Learned estimates of DFT results for materials that may not exist:

formula	space group	theory	vacuum work function [eV]
BeCu3Mg2(21-30)	P63/mmc	ML-PBEsol	4.03
Sn10Y11(101)	I4/mmm	ML-r²SCAN	3.74